Surrogate-model predictions

estimated r2SCAN+rVV10 predicts that cubic LaH2(111) on a trigonal BeF2(10-10) substrate (remark: this method failed a lab check: work of separation) has a work of separation of 0.86 J/m².
estimated r2SCAN+rVV10 predicts that I41md NbAs(001) on C2/m Sc2Si2O7(010) (remark: this method failed a lab check: work of separation) has a work of separation of 1.8 J/m².
estimated r2SCAN+rVV10 gives tetragonal Ta4N5(001) on a δ-NbN(100) substrate a work of separation of 2.83 J/m².
estimated r2SCAN+rVV10 predicts that rock-salt KH(110) on a cubic SrF2(110) substrate has a work of separation of 0.82 J/m².